ML-HSE06 predicts that AgZnPS4 [Pc] has an estimated band gap of 3.45 eV. an ML model of a dielectric-dependent hybrid+SOC gives K0.5Na0.5NbO3/CaHfO3 on KNbO3(001) (remark: this method failed a lab check) a hole barrier from the first layer into the second of 0.47 eV.